formula & functional & remark & Young's modulus [GPa] \\
\hline
amorphous In20Ti5Te75 & ML-r²SCAN+rVV10 & a learned potential made the glass & 23.1 \\